These calculated values have been blurred a little, so none is exact

* monoclinic HfO2 in P21/c, interstitial N: approximate HSE06 (remark: N_i can rearrange into a lower defect) transition level below conduction band (+1/0) 3.85 eV
* theta-Al2O3, complex of H at an interstitial site and H at an interstitial site: approximate HSE06 binding energy (positive if they attract) (H_i(-1) + H_i(-1) → H_i–H_i(-2)) 0.15 eV